Approximate values from a learned model for materials that may not exist.

[ML-r²SCAN] N5NbTi4 (I4/m): B0 = 303 GPa